# Predictions of a model fitted to DFT for real and hypothetical materials (not calculations)

Sc2Se2S (C2/m); ML-DFT-r2SCAN; electronic permittivity: 7.9
gadolinium indium tungsten oxide GdInWO₆ (P6₅22); ML-r²SCAN and HSE06; electronic permittivity: 4.3
Cr2In2MoF15 (Fm-3m); ML-DFT-HSE06; electronic permittivity: 2.3
KNaGeO₃ (Pna2₁); ML-DFT-HSE06; electronic permittivity: 2.6